Wherever a method is named below, the value is a machine-learned estimate of what it would give, not a calculation or measurement. Some random noise has been added.

ML-r2SCAN dopant segregation energy for an interface between HfNi2Si2 (relaxed from COD 1539240) and Si(111) containing a single Na interstitial (remark: an idealized interface): -1.86 eV.
With ML-r2SCAN+rVV10, the relaxed separation energy per unit area for Pd(111) bonded to polar orthorhombic hafnia-type HfO2(210) with a sheet density of 4.4e14 C atoms per cm² in between (remark: this method failed a lab check: a work of adhesion's change between two substrates) is 1.10 J/m².
For the Ce(001)/TaSi2(10-11) (C40 structure) junction incorporating B at a coverage of 1.10 ML (remark: not checked against measurements), ML-r2SCAN gives the relaxed work of separation (cost per unit area of detaching the film, with the impurity on the more favourable face) as 2.8 J/m2.
The ML-HSE06 prediction for the binding energy (drop in energy from two distant neutral defects to one neutral pair) of a complex of Bi at a site normally held by Ge and Re at a site normally held by Ge at nearest-neighbour separation in Ge (Fd-3m) is about 0.9 eV.
For an interface between Mo2C and Si(110) containing the Au interstitial (remark: an idealized interface), ML-r2SCAN gives the segregation energy (minimum dopant energy over interface sites minus its energy within the semiconductor) as -2.43 eV.
With exchange and correlation described by ML-r2SCAN, the work of separation after relaxation for Al(111) in contact with TiSi-ended Mn5Si3-type Ti5Si3(0001) across an interface containing N at a coverage of 1/4 ML (remark: not checked against measurements) is 2.0 J/m².
The ML-r2SCAN prediction for the relaxed separation work (lower of the values for leaving the impurity on the film or on the substrate) of the Sb(0001)/Zr-ended aluminium diboride-type ZrB2(0001) boundary decorated with 4.8e14 B atoms per square centimetre (remark: not checked against measurements) is 1.94 J/m².
[ML-r2SCAN] The segregation energy (best interface site versus semiconductor bulk, negative values favour pile-up) for a single C atom replacing Si at the plane of contact between YGe and Si(111) (remark: an idealized interface) is -0.65 eV.
